Neural-network predictions for materials that may not exist (not simulated directly):

Calculations on monolayer ZrSe3 contacted by Ti3C2Cl2 with ML-r²SCAN+rVV10 yield a unrelaxed work of separation of 0.29 J/m².
With ML-r²SCAN+rVV10, we obtain for monolayer Bi2Te3 on Hf(0001) a unrelaxed work of separation of 3.29 J/m².